crystal & space group & theory & average sound velocity [km/s] \\
\hline
La₂Ag₇AsS₆ & P4̄ & ML-r²SCAN+rVV10 & 1.89 \\